{"compound": "C11H8Cu2S", "space_group": "No. 5", "method": "ML-r²SCAN+rVV10", "dE_g/dP [meV/GPa]": -39}